# Learned estimates of DFT results for possibly hypothetical materials (not first-principles results)

Calculations on V4ZrP4N (P2/c) with ML-DFT-r2SCAN yield a bulk modulus of 154 GPa.
With ML-DFT-r2SCAN, we obtain for LaCuSnSeS4 (P212121) a bulk modulus of 51.0 GPa.
With ML-DFT-r2SCAN, we obtain for Li5Zr2Cu6P10 (Ibam) a bulk modulus of 93 GPa.
Calculations on potassium tetrathionate (Cc) with ML-DFT-r2SCAN yield a bulk modulus of 16.8 GPa.
With ML-r²SCAN+rVV10, we obtain for BaSr6Sn9Bi11 (I-42m) a bulk modulus of 36.9 GPa.
Calculations on CoSb2 (P21212) with ML-DFT-r2SCAN yield a bulk modulus of 105 GPa.
Calculations on ZrNb2N2 (P63/mmc) with ML-DFT-PBEsol yield a bulk modulus of 259 GPa.
With ML-DFT-r2SCAN, we obtain for Zr7GeO16 (P1) a bulk modulus of 184 GPa.
Calculations on GaSiP (Pmn21) with ML-r²SCAN+rVV10 yield a bulk modulus of 93 GPa.
With ML-DFT-r2SCAN, we obtain for TlHf2TaSe6 (P-31m) a bulk modulus of 27.8 GPa.
Calculations on Hf2PdFe8Mg (P3m1) with ML-DFT-r2SCAN yield a bulk modulus of 139 GPa.
With ML-DFT-r2SCAN, we obtain for LaNbV3GeB3 (I4/mmm) a bulk modulus of 143 GPa.
Calculations on BaPu2Si10Pd3Pt3 (R3) with ML-DFT-r2SCAN yield a bulk modulus of 127 GPa.
With ML-r²SCAN+rVV10, we obtain for SnGe4As3Rh3 (C2/m) a bulk modulus of 126 GPa.
With ML-DFT-PBEsol, we obtain for Al16Ni31Ir (Fmm2) a bulk modulus of 196 GPa.
With ML-r²SCAN+D4, we obtain for Ti3Bi2P2 (R-3m) a bulk modulus of 55 GPa.